Machine-learning estimates (not calculations):

Crystal; Theory; Remark; ΔE_form [eV atom⁻¹]
a-Al2O3-Sc2O3-TiO2-SiO2 (20.2 mol% Sc2O3, 17.5 mol% TiO2 and 7 mol% SiO2, balance Al2O3); ML-r²SCAN; a learned potential made the glass; -3.24
amorphous Si83Sc10Al7 oxynitride with 29% N; ML-r²SCAN; a learned potential made the glass; -2.37
a-As36Ge9Sb21Se23Te11; ML-r²SCAN+D3; a learned potential made the glass; 0.01
a-SiO2-Ta2O5-Sc2O3 (22.9 mol% Ta2O5 and 7.8 mol% Sc2O3, balance SiO2); ML-r²SCAN; a learned potential made the glass; -3.00
a-Ge9Se73Si18; ML-r²SCAN+D3; a learned potential made the glass; -0.25
amorphous Si88Al12 oxynitride with 40% N; ML-r²SCAN; a learned potential made the glass; -2.08
a-Ge38S19Se9Zn34; ML-r²SCAN+D3; a learned potential made the glass; -0.42
a-Si0.76Ta0.18Al0.06OxNy (N/(N+O) = 0.17); ML-r²SCAN; a learned potential made the glass; -2.53